Output of a DFT surrogate.

We ran ML-r²SCAN+rVV10 shifted to the HSE06 gap on MnCu₅H₆IrS₄ in Pnnm and found that its direct-transition absorption onset at α = 1 × 10⁴ cm⁻¹ is 2.1 eV.
When AuMg₄Nb in C2/m is calculated with ML-r2SCAN, the root mean square (RMS) electron velocity on the Fermi surface is 4.9 ×10⁵ m/s.
We ran ML-r²SCAN+rVV10 shifted to the HSE06 gap on Ba₃KTe₃ClO₁₂ in P2₁/m and found that its direct-transition absorption onset at α = 10 × 10⁴ cm⁻¹ is 5.1 eV.
We ran ML-r2SCAN on Rh₅SnTa₆Zr₂ in P6₃mc (remark: probably metallic, and in good metals electrons carry most of the heat) and found that its κL,min is 0.79 W/(m·K).
When Mg₃Al₁₃Sb₈P₂Pd₃ in P-1 is calculated with ML-r²SCAN+rVV10, the theoretical density is 4.5 g/cm³.
When monocalcium gallate in Pc is calculated with ML-r2SCAN, the maximum e31,f of a clamped film is 0.7 C/m².
When Hf₉Ca₄Ba₈S₃₀ in I4/mmm is calculated with ML-r²SCAN+rVV10 and r²SCAN, the C11 is 147 GPa.
When Mg4Sc4Al2Cu3Au2 in C2/m is calculated with ML-r2SCAN, the volume-specific absorption cross-section σ_abs/V of a small sphere in H₂O (400–700 nm) is 21 μm²/μm³.
When the interface of InₓAl₁₋ₓN (x = 0.25) with MgₓZn₁₋ₓO (x = 0.375) (substrate: Al₀.₁₈₇₅Ga₀.₈₁₂₅N(0001)) is calculated with ML-HSE06+SOC, the predicted Eg(Mg₀.₃₇₅Zn₀.₆₂₅O) is 3.5 eV.
When Cr3FeC4 in Immm is calculated with ML-r2SCAN, the reflectance at 650 nm is 55 %.
We ran ML-r²SCAN with HSE06 band edges on C on O's site in Sr2GeO4 in P21/c (remark: further charges may be stable) and found that its (0/-) charge transition level below the CBM is 1.9 eV.
When GaAgSn in P63mc is calculated with ML-r2SCAN, the reflectance at 550 nm is 78 %.